Predictions of a model fitted to DFT for known or invented materials:

Q: What does ML-HSE06+D3 give for Ba2YGaTe5 [Cmc21]?
A: The E_f is -1.52 eV atom⁻¹.

Q: What does ML-r2SCAN+rVV10 give for Mg2ZrSn [P4/mmm]?
A: The E_f is -0.32 eV atom⁻¹.

Q: What does ML-r2SCAN+rVV10 give for Mn2Pb2As3N [C2]?
A: The E_f is -0.12 eV atom⁻¹.

Q: What does ML-r2SCAN give for LiBaAlSb2 [P2/m]?
A: The E_f is -0.83 eV atom⁻¹.

Task: estimate the ML-r2SCAN result for W2Mn3V3 [Pm].
Answer: E_f -0.03 eV atom⁻¹

Task: estimate the ML-r2SCAN result for Tl2SnO3 [C2/m].
Answer: E_f -1.26 eV atom⁻¹

Q: What does ML-r2SCAN+U give for BaCa3Mn4O12 [Pm]?
A: The E_f is -2.52 eV atom⁻¹.

Q: What does ML-r2SCAN+rVV10 give for Yb2MnSe4 [Fd-3m]?
A: The E_f is -1.58 eV atom⁻¹.

Task: estimate the ML-r2SCAN result for RbSbBrF3 [P-1].
Answer: E_f -2.34 eV atom⁻¹

Task: estimate the ML-r2SCAN+rVV10 result for WMoSe3S [P-6m2].
Answer: E_f -0.74 eV atom⁻¹

Task: estimate the ML-r2SCAN+rVV10 result for CsRbTaVN4 [I-4].
Answer: E_f -1.02 eV atom⁻¹

Task: estimate the ML-r2SCAN+rVV10 result for CoY3Se8 [Imm2].
Answer: E_f -1.38 eV atom⁻¹

Task: estimate the ML-r2SCAN result for V7Co3Ni3Ir2Ru5 [Pmmm].
Answer: E_f -0.27 eV atom⁻¹

Q: What does ML-r2SCAN give for Gd3Sc2Si8NiPt4 [P4/mmm]?
A: The E_f is -1.02 eV atom⁻¹.

Q: What does ML-r2SCAN+U give for C6H10CoN2O8 [C2/c]?
A: The E_f is -0.79 eV atom⁻¹.

Task: estimate the ML-r2SCAN result for Na3SiS3 [P21/c].
Answer: E_f -1.25 eV atom⁻¹

Q: What does ML-HSE06 give for Hf2HgGeS6 [Pbcn]?
A: The E_f is -1.13 eV atom⁻¹.

Task: estimate the ML-PBEsol result for Sm3ThN4 [I4/mmm].
Answer: E_f -1.69 eV atom⁻¹

Q: What does ML-r2SCAN give for Sc3Al12Ge6Pd2Pt [R-3m]?
A: The E_f is -0.59 eV atom⁻¹.

Q: What does ML-r2SCAN give for PdSbSe [P213]?
A: The E_f is -0.44 eV atom⁻¹.

Q: What does ML-r2SCAN give for La3YAl8 [R3m]?
A: The E_f is -0.51 eV atom⁻¹.

Q: What does ML-r2SCAN+rVV10 give for Co2BPSe6 [P-1]?
A: The E_f is -0.22 eV atom⁻¹.

Task: estimate the ML-r2SCAN+rVV10 result for MoO2(SO4) [C2/c].
Answer: E_f -1.69 eV atom⁻¹

Task: estimate the ML-r2SCAN result for SrZrTaIr2 [P-1].
Answer: E_f -0.63 eV atom⁻¹

Q: What does ML-r2SCAN+rVV10 give for Y8As9S7 [Pm]?
A: The E_f is -1.69 eV atom⁻¹.

Task: estimate the ML-HSE06 result for KCu2ScB2S6 [P63/m].
Answer: E_f -0.97 eV atom⁻¹

Q: What does ML-r2SCAN give for Sr3Pt2Sb [P2/m]?
A: The E_f is -0.94 eV atom⁻¹.

Task: estimate the ML-vdW-DF-cx result for Ca18In17BSe18S27 [P3m1].
Answer: E_f -1.27 eV atom⁻¹

Task: estimate the ML-HSE06 result for Ba2SrSn6O9 [Pbcn].
Answer: E_f -1.80 eV atom⁻¹

Task: estimate the ML-r2SCAN+rVV10 result for NaTlCu2P2S6 [C2/c].
Answer: E_f -0.55 eV atom⁻¹

Task: estimate the ML-r2SCAN+rVV10 result for Ta4Sn3P3W4C2 [Cm].
Answer: E_f -0.35 eV atom⁻¹

Task: estimate the ML-r2SCAN result for FeSnSb [P4/mbm].
Answer: E_f 0.19 eV atom⁻¹